# A fitted model's guesses for materials that may not exist (not simulated directly)

SnYF₇ [#4], F-site O, growth conditions giving the lowest defect formation energy / ML-r²SCAN with HSE06 band edges (remark: further charges may be stable) / formation energy ΔEf with the Fermi level at the center of the bandgap: 2.01 eV
Al₂TiGe [#119], (001) facet / ML-DFT-LDA / surface energy σ: 1.65 J m-2
Bi₂BaLi₂Cs₂ [#166], (0001) facet / ML-r²SCAN+rVV10 / ionization potential: 1.70 eV
ML InSe supported on Ni (111) / ML-r²SCAN+rVV10 / work of adhesion W_adh for rigid separation: 1.01 J m-2
interface of La₀.₅Y₀.₅LuO₃ with Ba₀.₅Pb₀.₅Zr₀.₅Sn₀.₅O₃, pseudomorphic on Sr₀.₅Pb₀.₅ZrO₃(001) / an ML model of a dielectric-dependent hybrid + SOC (remark: this method failed a lab check) / valence band offset Ev(La₀.₅Y₀.₅LuO₃) − Ev(Ba₀.₅Pb₀.₅Zr₀.₅Sn₀.₅O₃): 0.31 eV
Na5LiAl2F12 [F-43m], F vacancy / ML-HSE (remark: further charges may be stable) / donor level (+1/0) above Ev: 7.51 eV
ReNi on a-HfSiO₄ / ML-r²SCAN (remark: a learned potential made the glass) / work of adhesion Wad for rigid separation: 1.14 J m-2
non-crystalline Si₁₁.₁Ge₉.₇B₇P₅.₇O₆₆.₄ / ML-r²SCAN with HSE06's shift (remark: a learned potential made the glass; this method failed a lab check) / predicted Tauc optical gap: 5.85 eV